Source of all values: a machine-learned model estimating the named method's output, not calculations or measurements. Some random noise has been added.

The surrogate hybrid DFT (HSE06) pair binding energy (> 0 is attractive) for neutral defects for Ru_i–P_Ge in zinc-blende Si0.5Ge0.5 (ordered alloy phase) is 0.5 eV.
For an overlayer of Co(0001) on VB(111) with 4.3e14 H atoms per square centimetre at the buried interface (remark: this method has passed no lab check, and failed one on pairs that react), the work of separation (relaxed separated slabs minus the joined interface, per unit area, with the impurity on its preferred side) expected from surrogate r²SCAN+rVV10 is 4.1 J m-2.
According to surrogate DFT (r2SCAN), the dopant segregation energy for Sn substituting for Si at the boundary between Si(001) and a film of amorphous CaO (remark: an idealized interface; a learned potential made the glass) equals 0.0 eV.
This section concerns a Sc$_{\mathrm{i}}$-Cl$_{\mathrm{O}}$ pair in cuprite Cu$_{2}$O, whose binding energy of the complex for neutral pair from neutral constituents (positive means attraction) in surrogate hybrid DFT (HSE06) is 0.1 eV.
Based on surrogate hybrid DFT (HSE06), the E$_{bind}$ (neutral defects, energy released on pairing) for a defect pair of an Y atom occupying a Ge lattice site and a Ru atom occupying a Si lattice site in zinc blende Si$_{0.5}$Ge$_{0.5}$ (ordered alloy structure) is estimated at about 2.18 eV.
Applied to the (Re(Si)–Co(i)) defect complex in silicon, surrogate hybrid DFT (HSE06) gives the E_bind (positive means attraction) for neutral pair from neutral constituents as 1.6 eV.
With exchange and correlation described by surrogate r²SCAN+rVV10, the relaxed separation work (lower of the values for leaving the impurity on the film or on the substrate) for Pt(001) on RuO2(100) with H at 0.45 monolayer coverage trapped beneath the film (remark: this method has passed no lab check, and failed one on pairs that react) is 1.5 J m-2.
With the surrogate hybrid DFT (HSE06) functional, the binding energy (positive if they attract) (between neutral defects) for a nearest-neighbor Ti_{i}–Si_{As} pair in CuAu-I ordered InGaAs2 (atomically ordered alloy) works out to 1.1 eV.
System: Cl on O's site next to interstitial Sc in α-Al2O3 (R-3c); functional: surrogate hybrid DFT (HSE06); binding energy of the complex (neutral defects, energy released on pairing): -1.4 eV.
In this work, the relaxed separation work for Sb(0001) in contact with LaPO4(010) across an interface containing a sheet density of 2.3e14 Cr atoms per cm² (remark: not checked against measurements) at the surrogate DFT (r2SCAN) level is 0.2 J m-2.
Surrogate DFT (r2SCAN) | W at an interstitial site where CuTe meets Si(001) (remark: an idealized interface) | segregation energy (dopant energy at the best interface site minus that inside the semiconductor) | -0.12 eV
The binding energy Eb for neutral defects (energy cost of separating the pair) for a defect pair of a bromine substitutional on selenium and a tantalum substitutional on zinc in ZnSe (zinc selenide), according to surrogate hybrid DFT (HSE06), is 0.31 eV.
Method: surrogate DFT (r2SCAN); property: energy of segregation (dopant at the optimal interface site minus dopant in the semiconductor); structure: a substitutional B atom in the interfacial region of Pt3Pb (relaxed from COD 1523554)/Si(001) (remark: an idealized interface); value: 0.20 eV.
Surrogate DFT (r2SCAN) relaxed work of separation for Au(001) on OsO2(110) with 7.5 Cl atoms per square nanometre trapped beneath the film (remark: not checked against measurements): 0.6 J m-2.
The surrogate r²SCAN+rVV10 prediction for the relaxed separation energy per unit area of the Ni(111)/baddeleyite-type HfO2(001) junction incorporating 13.9 Zr atoms per square nanometre (remark: this method failed a lab check: a work of adhesion's change between two substrates) is 2.5 J m-2.
If you need the complex binding energy for neutral defects (> 0 is attractive) for vanadium on Si's site next to interstitial Pt in zinc-blende SiGe (F-43m, an ordered alloy), surrogate hybrid DFT (HSE06) gives 2.2 eV.
Applied to the Ca-Hf pair (Ca$_{Ge}$–Hf$_{i}$) in quartz-type GeO$_{2}$, surrogate hybrid DFT (HSE06) gives the E$_{bind}$ (neutral pair from neutral constituents, positive = bound) as 8.3 eV.
